Surrogate-model predictions

crystal & system & functional & migration barrier [eV] \\
\hline
4H-SiC & vacancy-mediated Ba diffusion on the Si sublattice, +2 charge state & ML-estimated r²SCAN & 5.03 \\